1. AlSc₂ (P6₃/mmc), Scᵢ migration, path: the easiest: ML-r²SCAN on a learned potential's paths activation barrier for hopping 0.27 eV
2. ReTa₂N₂ (P321), nitrogen diffusion via vacancies, path: the easiest: ML-r²SCAN on a learned potential's paths activation barrier for hopping 3.09 eV
3. YLa₃Te₆ (Ia3̄), tellurium diffusion via vacancies, ion charge: -2, path: the easiest: ML-r²SCAN on a learned potential's paths activation barrier for hopping 1.13 eV
4. InNi₅Se (P4/mmm), selenium diffusion via vacancies, path: the easiest: ML-r²SCAN on a learned potential's paths activation barrier for hopping 2.24 eV